monolayer MoSSe (Se side down) on Cd(0001) was studied in ML-r2SCAN+rVV10 with HSE06 band edges (remark: this method failed a lab check), where its barrier height Φ_Bn equals 0.5 eV.